Approximate values: calculated results with some random noise added.

[approximate HSE06] The pairing energy (neutral defects, energy cost of separating the pair) for Au on Si's site next to interstitial C in diamond cubic Si (Fd-3m) (remark: Au_Si–C_i can rearrange into a lower defect) is 0.92 eV.
Approximate r²SCAN puts the E_seg,min for Ir alloyed with Ni (T = 850 K) at -0.3 eV.
The approximate HSE06 functional places the metastable (+1/0) defect level below the bottom of the conduction band for Zn incorporated on the Ga sublattice next to a missing O atom (ZnGa–VO) in β-gallium oxide (C2/m, monoclinic) at about 0.7 eV.
The value we adopt for the approximate HSE06 metastable (-1/-2) defect level below the bottom of the conduction band of F incorporated on the O sublattice next to Ge incorporated on the Al sublattice (FO–GeAl) in alpha-alumina is 0.75 eV.
For the 1L-BiOCl/RuAl (110) interface, the approximate r2SCAN+rVV10 unrelaxed W_sep is 0.22 J m-2.
